At the ML-r2SCAN meta-GGA level, Y$_3$Ir$_3$Si [C2/m, monoclinic] shows a mean imaginary part of the interband dielectric function from 800 to 2500 nm of 37.1.